Machine-learning estimates, not calculations

orthorhombic HfO2 (Pca21, No. 29), pair made of a Li-on-Hf substitution and a Mg-on-Hf substitution by estimated HSE06 hybrid DFT (remark: shallow levels aren't counted) → (2-/3-) CTL above the VBM 1.7 eV